Estimates, from a fitted model

# ML-estimated static relative permittivity; ML-estimated band gap E_g [electronvolts]; ML-estimated melting point [kelvins]; ML-estimated bulk modulus K [GPa]; ML-estimated average volume per atom [Å³]
I4/mmm CaInAlO4: 12.2, 4.72, 2022, 151, 11.74
Pd₂(H₄BaO₆)(H₆BaO₆)·2H₂O: 7.8, 2.51, 663, 35.4, 9.99
NaTiGaSe₄: 13.0, 1.57, 948, 22.2, 25.7
Sb₄Si₃O₁₂: 9.6, 4.69, 1256, 44.3, 14.48
trigonal Ba₅Sb₂Ta₂O₁₅ (P3̄m1): 21.0, 4.05, 2064, 119, 14.58
Ag₀.₀₈Cu₀.₈₀₈Pb₀.₂₀₂O₂: 17.2, 0.98, 995, 88, 11.86
In6SbAs5: 15.7, 0.23, 1042, 57, 28.9
PbZr0.28Sn0.72O3: 167, 3.37, 1543, 110, 13.95
orthorhombic Tl₂PdO₄ (Pnma): 18.3, 1.20, 1215, 124, 13.66
Sr0.07Ca0.93MnO3: 40.0, 1.47, 1952, 179, 10.47
Rb₂CoO₂: 8.1, 2.37, 1099, 33.6, 21.6
EuTiAsO₆: 19.2, 3.18, 1643, 135, 12.23
YZnO₃: 13.5, 3.93, 1884, 155, 12.70
Sr₃CdNb₂O₉: 43.8, 3.76, 1993, 137, 13.60
monoclinic Bi₃FO₄ (C2/c): 31.2, 2.95, 1164, 53, 16.47
Ba₂Cu(ClS)₂: 10.9, 1.89, 1124, 40.4, 25.4
Ca₄Ta₂Ge₃Bi₂O₁₈: 37.5, 3.70, 1614, 99, 13.58
cubic Ba₆HfO₈ (Fm3̄m): 21.2, 4.19, 2126, 84, 19.90
NdGeNbO₆: 22.3, 3.92, 1807, 149, 12.69
CoBiS₃: 26.7, 0.67, 1065, 44.2, 20.5
HgAsO₃: 11.9, 3.05, 935, 66, 15.21
CsTcO₄: 5.6, 3.77, 816, 16.9, 20.6
Ba₃Ta₂CuO₉: 26.9, 2.76, 2152, 139, 13.65
Sc₀.₁₁Al₀.₈₉N: 11.2, 5.55, 2351, 190, 10.79